# Surrogate-model predictions for materials that may not exist (not first-principles results)

ML-r2SCAN on a learned potential's paths gives Ba vacancy (V_{Ba}) diffusion in Ba2Sb2O7 (space group Cmc21) (ion charge: 2, path: the easiest) a migration barrier Em of 1.82 eV. ML-r²SCAN gives an InBi/6H-SiC(0001) Schottky contact a γ_int of 1.80 J/m^2. ML-r²SCAN gives the (121) facet of Y3Cu4Pd4 (space group Immm) an E_vac − EF of 3.69 eV. ML-r2SCAN+rVV10 gives La2MnS5 (space group P21) an estimated energy gap of 0.20 eV.